At the ML-r2SCAN level, SrCaIr₂O₈ (I4₁/a) (T = 300 K) shows a median lifetime of heat-carrying phonons of 5.7 ps.

According to ML-r2SCAN, Ba2H3I (P-3m1) (at 300 K) has a median lifetime of heat-carrying phonons of 7.1 ps.

At the ML-r2SCAN level, MgInAlSe₄ (I-4) (T = 300 K) shows a median lifetime of heat-carrying phonons of 38.6 ps.

According to ML-r2SCAN, SrAl₂O₄ (Pnma) (T = 300 K) has a median lifetime of heat-carrying phonons of 6.5 ps.

At the ML-r2SCAN level, GaTiTaO₆ (P4₂nm) (T = 300 K) shows a median lifetime of heat-carrying phonons of 6.4 ps.

At the ML-r2SCAN level, Dy₆Zr₆Se₁₄O₇ (Pnma) (T = 300 K) shows a median lifetime of heat-carrying phonons of 11.1 ps.

At the ML-r2SCAN level, Pb2USeO8 (P21/c) (at 300 K) shows a median lifetime of heat-carrying phonons of 8.1 ps.

According to ML-r2SCAN, In₂O₂Te (I4/mmm) (T = 300 K) has a median lifetime of heat-carrying phonons of 4.8 ps.

According to ML-r2SCAN+rVV10, SnTeS4 (P2/m) (at 300 K) has a median lifetime of heat-carrying phonons of 14.5 ps.

According to ML-r2SCAN, CaTiSO6 (P312) (at 300 K) has a median lifetime of heat-carrying phonons of 5.0 ps.

At the ML-r2SCAN level, HgSbAsO6 (P-31c) (at 300 K) shows a median lifetime of heat-carrying phonons of 6.4 ps.

According to ML-r2SCAN+rVV10, CsSn₂Si (C2/m) (T = 300 K) has a median lifetime of heat-carrying phonons of 13.3 ps.

At the ML-r2SCAN+rVV10 level, Ta5Cu15Te6Se10S4 (Cmm2) (at 300 K) shows a median lifetime of heat-carrying phonons of 53 ps.

At the ML-r2SCAN+rVV10 level, SrCa₂P₂ (P-3m1) (T = 300 K) shows a median lifetime of heat-carrying phonons of 10.4 ps.

According to ML-r2SCAN, CaCuF5 (Immm) (at 300 K) has a median lifetime of heat-carrying phonons of 0.93 ps.

At the ML-r2SCAN level, Pb₃MgIrO₆ (R-3c) (T = 300 K) shows a median lifetime of heat-carrying phonons of 12.8 ps.

At the ML-r2SCAN+rVV10 level, Cs₄Rb₃HoV₃S₁₁ (P2₁) (T = 300 K) shows a median lifetime of heat-carrying phonons of 7.4 ps.

At the ML-r2SCAN level, Ta₃TiNb₂Ge₃As₉O₄₃ (P2) (T = 300 K) shows a median lifetime of heat-carrying phonons of 7.3 ps.

At the ML-r2SCAN level, K₃Y(AlO₃)₂ (Pnnm) (T = 300 K) shows a median lifetime of heat-carrying phonons of 1.33 ps.

According to ML-r2SCAN, MgNi4O5 (P3m1) (at 300 K) has a median lifetime of heat-carrying phonons of 23.7 ps.

At the ML-r2SCAN level, Ba₃SeS₂ (P-3m1) (T = 300 K) shows a median lifetime of heat-carrying phonons of 18.3 ps.

According to ML-r2SCAN, NaSmSe₂ (R-3m) (T = 300 K) has a median lifetime of heat-carrying phonons of 8.5 ps.

At the ML-r2SCAN+U level, NMoO₃ (P2₁/m) (T = 300 K) shows a median lifetime of heat-carrying phonons of 7.2 ps.

According to ML-r2SCAN+U, NbO(PO4) (P-4m2) (at 300 K) has a median lifetime of heat-carrying phonons of 6.1 ps.

According to ML-r2SCAN+rVV10, AgHgI₂ (P-1) (T = 300 K) has a median lifetime of heat-carrying phonons of 5.6 ps.

According to ML-r2SCAN, K4BeP14 (P1) (at 300 K) has a median lifetime of heat-carrying phonons of 3.92 ps.

According to ML-r2SCAN+rVV10, Ba₅Se₄S (I4/mmm) (T = 300 K) has a median lifetime of heat-carrying phonons of 18.3 ps.

At the ML-r2SCAN level, CaMnBeP₂ (P2₁/m) (T = 300 K) shows a median lifetime of heat-carrying phonons of 11.7 ps.

At the ML-r2SCAN+rVV10 level, CdSnSb₂ (I-42d) (T = 300 K) shows a median lifetime of heat-carrying phonons of 97 ps.

According to ML-r2SCAN, Dy2Sn2O7 (Fd-3m) (at 300 K) has a median lifetime of heat-carrying phonons of 13.2 ps.

According to ML-r2SCAN, AlPOS₃ (P1) (T = 300 K) has a median lifetime of heat-carrying phonons of 10.1 ps.

According to ML-r2SCAN, Zn3B7O13F (R3c) (at 300 K) has a median lifetime of heat-carrying phonons of 27.0 ps.